Predictions of a model fitted to DFT for known or invented materials (not calculations).

* Ca3ZrP20O24 (C2/m): ML-r2SCAN and HSE06 high-frequency dielectric constant 3.59
* Ba4Sc2Zr2O11 (P4/mmm): ML-HSE high-frequency dielectric constant 4.08
* Cs2NaGaP2 (Ibam): ML-HSE high-frequency dielectric constant 5.88
* La2CoO4 (P42/ncm): ML-HSE06, on the structure from r2SCAN+U high-frequency dielectric constant 4.46
* Sr3Cd2As2Se2 (R-3m): ML-r²SCAN r2SCAN electronic dielectric constant 7.39
* CaLu2Te4 (Pnma): ML-HSE06, on the structure from r2SCAN high-frequency dielectric constant (HSE06) 7.47
* Cr2Fe3F15 (P31m): ML-r²SCAN r2SCAN electronic dielectric constant 2.82
* LaNd3(BO3)4 (R32): ML-HSE high-frequency dielectric constant 3.24